Values estimated by a neural network for materials that may not exist.

ML-r2SCAN predicts that Y₆ZrSb₆F₂ in #166 has a shear modulus of elasticity of 36.5 GPa.

ML-r2SCAN+rVV10 with HSE06 band edges predicts that the Pd₂B(110) (Pnnm)/RbErO₂(0001) (R3̄m) interface (remark: this method failed a lab check; 4f levels left out) has a Schottky barrier Φn of 4.42 eV.